Machine-learning estimates, not calculations

formula  method  remark  separation work [J/m^2]
tetragonal TlInSe₂ (100)/hexagonal SrAgP (10-10)  estimated r2SCAN+rVV10  -  0.7
monoclinic Ta₆S (10-1)/hexagonal Tm (0001)  estimated r2SCAN+rVV10  -  3.1
I4/mcm Nb5Ge3(110) on P-31m BaSb2O6(10-11)  estimated r2SCAN+rVV10  this method failed a lab check: work of separation  3.1
MAX-phase Ti₂GaN (0001)/rhombohedral KLaO₂ (10-14)  estimated r2SCAN+rVV10  this method failed a lab check: work of separation  0.9
ferroelectric orthorhombic HfO₂ (100)/scheelite ZrGeO₄ (001)  estimated r2SCAN+rVV10  -  2.5
NaCl-type TbAs (100)/hexagonal Sr (10-11)  estimated r2SCAN+rVV10  -  1.3
cubic SrTl (110)/orthorhombic V₃B₄ (001)  estimated r2SCAN+rVV10  -  2.3
trigonal TiS₂ (0001)/cubic InAs (110)  estimated r2SCAN+rVV10  -  0.4